Ga₅Au in C2/m was studied in ML-DFT (r2SCAN), where its cohesive energy E_c equals 2.93 eV atom⁻¹. Ti₂CTe₂ in P3̄m1 was studied in ML-r2SCAN+rVV10, where its cohesive energy E_c equals 5.25 eV atom⁻¹. Within ML-DFT (r2SCAN), PtPdGaLa in F4̄3m is found to have a cohesive energy E_c of 4.97 eV atom⁻¹. Co₃V₅Sc in P3m1 was studied in ML-DFT (r2SCAN), where its cohesive energy E_c equals 4.73 eV atom⁻¹. Within ML-DFT (r2SCAN), Hf2Zn3Fe2Ir2 in P-1 is found to have a cohesive energy E_c of 4.93 eV atom⁻¹. SrBaSiS₄ in P2₁/m was studied in ML-r2SCAN+rVV10, where its cohesive energy E_c equals 4.92 eV atom⁻¹. Within ML-DFT (r2SCAN), VIr2 in I41/amd is found to have a cohesive energy E_c of 6.84 eV atom⁻¹. Within ML-DFT (r2SCAN), Mg₉La₂In in F4̄3m is found to have a cohesive energy E_c of 2.28 eV atom⁻¹. Ca2Ag15In2 in R-3m was studied in ML-DFT (r2SCAN), where its cohesive energy E_c equals 2.84 eV atom⁻¹. Within ML-DFT (r2SCAN), Zr6Ti9GaN4 in R-3m is found to have a cohesive energy E_c of 5.86 eV atom⁻¹. Ga₅ZnTiMg₅ in P4/m was studied in ML-DFT (r2SCAN), where its cohesive energy E_c equals 2.58 eV atom⁻¹. S9Ge5 in P63/m was studied in ML-DFT (r2SCAN), where its cohesive energy E_c equals 3.64 eV atom⁻¹. Si₂Sn₅Ge₂O₁₄ in P1̄ was studied in ML-r2SCAN+rVV10, where its cohesive energy E_c equals 5.23 eV atom⁻¹. CaI₂ in Pnnm was studied in ML-r2SCAN+rVV10, where its cohesive energy E_c equals 3.50 eV atom⁻¹. AlIr₃Ba₂ in R3̄m was studied in ML-DFT (r2SCAN), where its cohesive energy E_c equals 5.17 eV atom⁻¹. Sn₃Lu₂Dy₄O₁₂ in P2/m was studied in ML-r2SCAN+rVV10, where its cohesive energy E_c equals 6.57 eV atom⁻¹.